Throughout this document, values are a machine-learned model's estimates of what the named functional would produce, not calculations or measurements. Some random noise has been added.

For the vacancy-centred Be3V cluster in germanium with a single W interstitial attached (remark: all defects neutral), the interstitial trapping energy expected from surrogate HSE06 is 2.6 eV.
Surrogate r2SCAN segregation energy (minimum dopant energy over interface sites minus its energy within the semiconductor) for an extra Ta atom between lattice sites at the junction of amorphous Nb2O5 and Si(001) (remark: an idealized interface; a learned potential made the glass): -1.49 eV.
Surrogate r2SCAN predicts the work of separation after relaxation for Mo(110) on TaN(001) (rock salt structure) with P at 0.29 monolayer coverage between them (remark: not checked against measurements) to be 2.3 J/m2.
This section concerns the interface between Al(111) and rock salt-type HfC(110) containing C impurities at 4.4e14 cm⁻² (remark: this method has passed no lab check, and failed one on pairs that react), whose work of separation after relaxation in surrogate r2SCAN+rVV10 is 3.15 J/m².
At the surrogate r2SCAN level, the interfacial dopant segregation energy for N on the Si sublattice in the interfacial region of V3Ir/Si(001) (remark: an idealized interface) is -2.31 eV.
Within surrogate r2SCAN, the interfacial dopant segregation energy for a substitutional In atom placed at the Ca-on-Si(001) interface (remark: an idealized interface) comes to -1.71 eV.
If you need the complex binding energy (sum of the two neutral formation energies minus that of the neutral pair) for Ca occupying one Ge site in the first coordination shell of Sc on the Si sublattice in SiGe, ordered as zinc blende (the real alloy is random), surrogate HSE06 gives 2.7 eV.
